SrHgSCl in R-3m | ML-r2SCAN+rVV10 | hole effective mass in the ab plane: 1.8 m0
BeSnP$_2$ in I-42d | ML-r²SCAN | mean sound velocity v$_m$: 4.1 km s⁻¹
ordered Mg$_{0.25}$Zn$_{0.75}$O in Cm, Co incorporated on the Mg sublattice | ML-HSE (remark: further charges may be stable) | (+/0) charge transition level below the CBM: 1.8 eV
Ca$_5$Al$_4$S$_9$N$_3$ in P2$_1$/m | ML-r²SCAN | Debye temperature: 428 K